Surrogate-model predictions

Compound; Symmetry; System; Theory; Result
SiC; #216; Crᵢ diffusion, 3C, q=+2; ML-predicted HSE06; migration barrier 3.26 eV
polar orthorhombic HfO₂; #29; tantalum-sulfur pair (Ta_{Hf}–S_{O}); estimated HSE06; pair binding energy (positive means attraction) for (S_{O}-Ta_{Hf})²⁻ formed from S_{O}⁰ + Ta_{Hf}²⁻ 1.01 eV
alpha-Al2O3; R-3c; Mg on Al's site next to P on Al's site; surrogate HSE06; pair binding energy (positive means attraction) for (Mg_{Al}-P_{Al})²⁺ formed from Mg_{Al}⁰ + P_{Al}²⁺ 0.43 eV